Learned estimates of DFT results (not first-principles results):

Task: estimate the ML-r2SCAN meta-GGA result for cubic BaCaRh4 (#216).
Answer: modulus of rigidity 38 GPa